GaAs₀.₂₅Sb₀.₇₅/In₀.₀₆₂₅Al₀.₉₃₇₅As interface, coherently strained to (001)-oriented In₀.₅Al₀.₅As by ML-HSE06+SOC (remark: this method failed a lab check) => conduction band offset of In₀.₀₆₂₅Al₀.₉₃₇₅As with respect to GaAs₀.₂₅Sb₀.₇₅ -0.03 eV
In0.0625Al0.9375As0.4375P0.5625/GaAs on Ge0.9Sn0.1(001) by ML-HSE06+SOC (remark: this method failed a lab check) => conduction band offset of GaAs with respect to In₀.₀₆₂₅Al₀.₉₃₇₅As₀.₄₃₇₅P₀.₅₆₂₅ 0.01 eV
In₀.₂₅Ga₀.₇₅As/In₀.₅Ga₀.₅As₀.₉₃₇₅P₀.₀₆₂₅ interface, coherently strained to (001)-oriented InP by ML-HSE06+SOC (remark: this method failed a lab check) => conduction band offset of In₀.₅Ga₀.₅As₀.₉₃₇₅P₀.₀₆₂₅ with respect to In₀.₂₅Ga₀.₇₅As -0.02 eV
In₀.₅Al₀.₅As/In₀.₀₆₂₅Al₀.₉₃₇₅As₀.₅₆₂₅Sb₀.₄₃₇₅ interface, coherently strained to (001)-oriented InP by ML-HSE06+SOC (remark: this method failed a lab check) => conduction band offset of In₀.₀₆₂₅Al₀.₉₃₇₅As₀.₅₆₂₅Sb₀.₄₃₇₅ with respect to In₀.₅Al₀.₅As 0.39 eV
GaAs₀.₉₃₇₅P₀.₀₆₂₅/GaAs interface, coherently strained to (001)-oriented GaP by ML-HSE06+SOC (remark: this method failed a lab check) => conduction band offset of GaAs with respect to GaAs₀.₉₃₇₅P₀.₀₆₂₅ -0.03 eV
Al₀.₃₇₅Ga₀.₆₂₅As/Ge interface, coherently strained to (001)-oriented Si by ML-HSE06+SOC (remark: this method failed a lab check) => conduction band offset of Ge with respect to Al₀.₃₇₅Ga₀.₆₂₅As -0.05 eV
InP/Hg₀.₁₂₅Cd₀.₈₇₅Te interface, coherently strained to (001)-oriented GaSb by ML-HSE06+SOC (remark: this method failed a lab check) => conduction band offset of Hg₀.₁₂₅Cd₀.₈₇₅Te with respect to InP 0.44 eV
In0.8125Ga0.1875As0.875Sb0.125/In0.625Al0.375As0.3125P0.6875 on GaAs(001) by ML-HSE06+SOC (remark: this method failed a lab check) => conduction band offset of In₀.₆₂₅Al₀.₃₇₅As₀.₃₁₂₅P₀.₆₈₇₅ with respect to In₀.₈₁₂₅Ga₀.₁₈₇₅As₀.₈₇₅Sb₀.₁₂₅ 0.77 eV